Neural-network predictions for possibly hypothetical materials (not first-principles results)

crystal & symmetry & theory & valence spin splitting coefficient α [eV Å] \\
\hline
monoclinic Cs$_2$K$_3$RbCr$_6$S$_{21}$ & C2/m & ML-r2SCAN + spin-orbit coupling & 0.000 \\
RaSr3Zr4O12 & P4/mmm & ML-r2SCAN + spin-orbit coupling & 0.000 \\